SnZnCa3Te5 (Imm2, orthorhombic) was studied in ML-r2SCAN+rVV10, where its cohesion energy equals 3.7 eV atom⁻¹.